Calculated results with some random noise added

| Crystal | Case | Method | Result |
|---|---|---|---|
| cuprite (cuprous oxide) | pair made of N on the O site and N on the O site | approximate HSE06 | pairing energy (positive = bound) for (N_O-N_O)⁺ formed from N_O⁰ + N_O⁺ 0.18 eV |
| rutile germanium dioxide | pair made of Al on the Ge site and Ga on the Ge site | approximate HSE06 | pairing energy (positive = bound) for Fermi energy at the conduction band edge -0.37 eV |